Predictions of a model fitted to DFT.

Ni4In6Mg2O21 [P-4m2]; ML-r2SCAN meta-GGA; imaginary dielectric function ε_2 (interband only) at 0.75 eV 6.2
ScSi4AgOsPt2 [P4/nmm]; ML-r2SCAN meta-GGA; imaginary dielectric function ε_2 (interband only) at 0.75 eV 24.5